Compound  Symmetry  System  Theory  Remark  Result
Ta₃S₂ (010) (Aem2)/SiGe (110) (F4̄3m) interface  -  -  ML-r2SCAN+rVV10 with HSE06 band edges  this method failed a lab check  Schottky barrier height for electrons 0.69 eV
fcc copper  -  Si at infinite dilution  ML-r2SCAN meta-GGA  -  solution enthalpy referenced to the pure solute element -0.22 eV
double-layer AlGeTe  -  -  ML-r2SCAN+rVV10  this method failed a lab check  ideal work of separation 0.241 J/m2
orthorhombic RuZnS  Pmn2₁, no. 31  -  ML-r2SCAN meta-GGA  without LO-TO splitting  highest phonon wavenumber at q = 0 (without LO–TO splitting) 407 cm-1
orthorhombic NaKTe  Pnma, no. 62  point defect I_Te  ML-HSE06 hybrid DFT  further charges may be stable  (1+/0) thermodynamic transition level above the valence band edge 2.89 eV
monolayer SnO on Au(110)  -  -  ML-r2SCAN+rVV10 with HSE06 band edges  this method failed a lab check  Schottky barrier height for electrons 1.60 eV
monoclinic Mo₄ThRb₄O₁₆  C2/c, no. 15  point defect Hᵢ  ML-HSE06 hybrid DFT  further charges may be stable  (1+/0) thermodynamic transition level above the valence band edge 3.77 eV
orthorhombic CoLa₃C₄  Immm, no. 71  neutral point defect Va_C, C-rich  ML-r2SCAN meta-GGA  -  defect formation enthalpy ΔH_f 1.41 eV
orthorhombic SnLa₂S₅  Pbam, no. 55  point defect Mgᵢ  ML-HSE06 hybrid DFT  further charges may be stable  (1+/0) thermodynamic transition level above the valence band edge 0.47 eV
Pnma Ni2Si(101) on R-3m RbSmSe2(0001)  -  -  ML-r2SCAN+rVV10 with HSE06 band edges  this method failed a lab check; 4f levels left out  Schottky barrier height for electrons 2.54 eV
silicon aluminum lanthanum oxynitride glass (Al/(Si+Al+La) = 0.21, La/(Si+Al+La) = 0.19, N/(N+O) = 0.5)  -  -  ML-r2SCAN meta-GGA  a learned potential made the glass  low-frequency dielectric constant 11.6
TiAl(101) on GeO2(0001) (quartz structure)  -  -  ML-r2SCAN+rVV10 with HSE06 band edges  -  Schottky barrier height for electrons 0.61 eV
monoclinic PtRhNdLaO₆  P2, no. 3  temperature: 300  ML-r2SCAN meta-GGA  -  direction-averaged phonon thermal conductivity of the isotopically pure crystal at 300 K from the Boltzmann transport equation with r2SCAN 5.9 W/m-K
double-layer InO(OH)  -  -  ML-r2SCAN+rVV10  this method failed a lab check  ideal work of separation 0.686 J/m2
Ca₀.₅₈B₀.₂₄Ta₀.₁₂P₀.₀₆ glass  -  -  ML-r2SCAN meta-GGA  a learned potential made the glass  energy of formation ΔE_f -0.12 eV atom⁻¹
amorphous Sn93Si7 oxide  -  -  ML-r2SCAN meta-GGA  a learned potential made the glass  low-frequency dielectric constant 14.1